Machine-learning estimates, not calculations

[estimated r²SCAN+rVV10] cubic Ca(100)/defect chalcopyrite ZnIn2Se4(100) (remark: this method failed a lab check: work of separation): work of separation = 2.6 J/m2
[estimated r²SCAN+rVV10] orthorhombic TiGe2(111)/orthorhombic Si2N2O(110) (remark: this method failed a lab check: work of separation): work of separation = 1.4 J/m2